Machine-learning estimates (not calculations)

1. LiAgTiF6 in No. 150: ML-DFT-HSE06 predicted least direct gap 4.32 eV
2. Sc4RhIr3 in No. 139: ML-DFT-r2SCAN mean interband ε2 from 800 to 2500 nm 56.2
3. CdIn2ZrN4 in No. 31: ML-HSE06+D3 net moment 0.000 μB/atom
4. AlSeTe3 in No. 162: ML-r2SCAN+rVV10 mean phonon frequency 130 cm-1
5. GeSc2Se4 in No. 62: ML-r2SCAN+rVV10 distance to the next conduction band 0.00 eV
6. K3Bi(AsO3)2 in No. 58: ML-DFT-r2SCAN highest polar longitudinal frequency 805 cm-1
7. Y3InNi5 in P-3m1: ML-DFT-r2SCAN spin polarisation of current 9 %
8. NaHg2S3 in R-3m: ML-DFT-r2SCAN volume 25.3 Å³/atom
9. Nb4CuNi in No. 124: ML-DFT-r2SCAN hydrostatic bulk modulus 193 GPa
10. Pt5Ni4Zn in P-1: ML-DFT-r2SCAN states at Fermi level with spin-orbit coupling 0.83 per eV per atom
11. C4H6N6O3 in C2/c: ML-r2SCAN with spin–orbit coupling conduction spin splitting coefficient α 0.0000 eV Å
12. K2SbH in No. 62: ML-r2SCAN with spin–orbit coupling valence spin splitting coefficient α 0.0000 eV Å
13. Cr3Si-type Ta3Pt: ML-DFT-r2SCAN interband ε2 (2 eV) 36.5
14. osmium diphosphide (010) covered by zinc gallate (100): ML-r2SCAN+rVV10 shortest distance across 1.62 Å
15. V2Mn3Rh3 in R3m: ML-DFT-r2SCAN lowest plasma frequency 2.31 eV
16. PbLaInBr6 in P-31c: ML-r2SCAN+rVV10 hole mass (along c) 1.12 m_e